Surrogate-model predictions:

ML-r2SCAN meta-GGA gives the Si–Ti antisite pair in Ti4SiC2 (#63) (charge: 0) an energy to exchange two nearby atoms of 4.42 eV.
ML-r2SCAN meta-GGA predicts that the Bi–Pt antisite pair in BaPtBi3 (#31) (charge: 0) has an energy to exchange two nearby atoms of 1.48 eV.
ML-r2SCAN meta-GGA gives Cu and In on each other's sites in Zn2Cu2In (P4/mbm) (charge: 0) an energy to exchange two nearby atoms of 0.79 eV.
ML-r2SCAN meta-GGA predicts that the V–Mo antisite pair in V2MoO8 (#8) (charge: 0) has an energy to exchange two nearby atoms of 0.10 eV.